* CaHo4TiPt4O17 (space group Fd-3m): ML-r2SCAN meta-GGA (remark: without LO-TO splitting) maximum zone-center phonon frequency (no LO-TO splitting) 731 cm^-1
* LuGaHfO5 (space group Pnma, #62): ML-r2SCAN meta-GGA (remark: without LO-TO splitting) maximum zone-center phonon frequency (no LO-TO splitting) 803 cm^-1
* Sr4SnSe5 (space group C2, #5): ML-r2SCAN+rVV10 (remark: without LO-TO splitting) maximum zone-center phonon frequency (no LO-TO splitting) 165 cm^-1
* La3Sb4MoO16 (space group Cm, #8): ML-r2SCAN meta-GGA (remark: without LO-TO splitting) maximum zone-center phonon frequency (no LO-TO splitting) 749 cm^-1
* NaMgAlAs2 (space group P2/m, #10): ML-r2SCAN meta-GGA (remark: without LO-TO splitting) maximum zone-center phonon frequency (no LO-TO splitting) 365 cm^-1
* AuSO4 (space group Pbca, #61): ML-r2SCAN+rVV10 (remark: without LO-TO splitting) maximum zone-center phonon frequency (no LO-TO splitting) 1275 cm^-1
* LaScO3 (space group Pnma, #62): ML-r2SCAN meta-GGA (remark: without LO-TO splitting) maximum zone-center phonon frequency (no LO-TO splitting) 675 cm^-1
* MnFe2S4 (space group I-42m, #121): ML-r2SCAN+rVV10 (remark: without LO-TO splitting) maximum zone-center phonon frequency (no LO-TO splitting) 360 cm^-1
* ordered Mg0.75Zn0.25In2SeS3 (space group P21/c, #14): ML-r2SCAN+rVV10 (remark: without LO-TO splitting) maximum zone-center phonon frequency (no LO-TO splitting) 377 cm^-1
* Na2Ta3Ge4O15 (space group Cc): ML-r2SCAN meta-GGA (remark: without LO-TO splitting) maximum zone-center phonon frequency (no LO-TO splitting) 952 cm^-1
* Ge7Co6 (space group R-3m): ML-r2SCAN meta-GGA (remark: without LO-TO splitting) maximum zone-center phonon frequency (no LO-TO splitting) 325 cm^-1
* FrMgGaF6 (space group Imma, #74): ML-r2SCAN meta-GGA (remark: without LO-TO splitting) maximum zone-center phonon frequency (no LO-TO splitting) 605 cm^-1
* Gd3MoO7 (space group P212121, #19): ML-r2SCAN+U (remark: without LO-TO splitting) maximum zone-center phonon frequency (no LO-TO splitting) 807 cm^-1
* Ca4SbPO (space group I4mm, #107): ML-r2SCAN meta-GGA (remark: without LO-TO splitting) maximum zone-center phonon frequency (no LO-TO splitting) 395 cm^-1
* Sn(OH)Cl (space group R3m, #160): ML-r2SCANh (remark: without LO-TO splitting) maximum zone-center phonon frequency (no LO-TO splitting) 3575 cm^-1
* Cr(SeO4)F (space group P-1, #2): ML-r2SCAN+U (remark: without LO-TO splitting) maximum zone-center phonon frequency (no LO-TO splitting) 937 cm^-1
* HfNiPd7S3O7 (space group P2/m, #10): ML-r2SCAN meta-GGA (remark: without LO-TO splitting) maximum zone-center phonon frequency (no LO-TO splitting) 692 cm^-1
* WMo2Se6 (space group P3m1, #156): ML-r2SCAN+rVV10 (remark: without LO-TO splitting) maximum zone-center phonon frequency (no LO-TO splitting) 364 cm^-1
* vacancy-ordered double perovskite Cs2TeI6: ML-r2SCAN+rVV10 (remark: without LO-TO splitting) maximum zone-center phonon frequency (no LO-TO splitting) 155 cm^-1
* Zn6VO4(PO4)3 (space group Cc, #9): ML-r2SCAN meta-GGA (remark: without LO-TO splitting) maximum zone-center phonon frequency (no LO-TO splitting) 1141 cm^-1
* CoS (space group P63/mmc): ML-r2SCAN meta-GGA (remark: without LO-TO splitting) maximum zone-center phonon frequency (no LO-TO splitting) 330 cm^-1
* Cs2AuH (space group P31m): ML-r2SCAN+rVV10 (remark: without LO-TO splitting) maximum zone-center phonon frequency (no LO-TO splitting) 885 cm^-1
* Na2BaO2 (space group I-42d, #122): ML-r2SCAN meta-GGA (remark: without LO-TO splitting) maximum zone-center phonon frequency (no LO-TO splitting) 381 cm^-1
* CaGeP2 (space group I-42d, #122): ML-HSEsol (remark: without LO-TO splitting) maximum zone-center phonon frequency (no LO-TO splitting) 400 cm^-1
* YNb3Cu16Te4Se12 (space group P-1): ML-r2SCAN meta-GGA (remark: without LO-TO splitting) maximum zone-center phonon frequency (no LO-TO splitting) 300 cm^-1
* Hf9MnSb6O29 (space group C2/c, #15): ML-r2SCAN+rVV10 (remark: without LO-TO splitting) maximum zone-center phonon frequency (no LO-TO splitting) 814 cm^-1
* Lu2Zn2Pb2O7 (space group Iba2, #45): ML-HSE06 hybrid DFT (remark: without LO-TO splitting) maximum zone-center phonon frequency (no LO-TO splitting) 659 cm^-1
* Ra3Y4O9 (space group R3, #146): ML-r2SCAN0 (remark: without LO-TO splitting) maximum zone-center phonon frequency (no LO-TO splitting) 678 cm^-1
* Ca2NH (space group R-3m): ML-r2SCAN meta-GGA (remark: without LO-TO splitting) maximum zone-center phonon frequency (no LO-TO splitting) 759 cm^-1
* CaRuF6 (space group P-1, #2): ML-r2SCAN meta-GGA (remark: without LO-TO splitting) maximum zone-center phonon frequency (no LO-TO splitting) 631 cm^-1
* CsCuGaF6 (space group P21/c, #14): ML-r2SCAN meta-GGA (remark: without LO-TO splitting) maximum zone-center phonon frequency (no LO-TO splitting) 594 cm^-1
* Cs2PdH6 (space group Fm-3m, #225): ML-r2SCAN meta-GGA (remark: without LO-TO splitting) maximum zone-center phonon frequency (no LO-TO splitting) 2019 cm^-1